# Output of a DFT surrogate for possibly hypothetical materials (not simulated directly)

compound  symmetry  functional  predicted band gap [eV]
SrMg3Fe2O6  P-1  ML-r2SCAN+rVV10  0.94